Estimates for ideal, clean interfaces

1. cubic Fe(110) on a hexagonal InN(11-20) substrate: surrogate r²SCAN+rVV10 (remark: this method failed a lab check: work of separation) work per unit area to separate the interface into two free surfaces 3.17 J/m2
2. P6/mmm LaGa2(10-11) on P63/mmc NiAs(10-10): surrogate r²SCAN+rVV10 work per unit area to separate the interface into two free surfaces 1.88 J/m2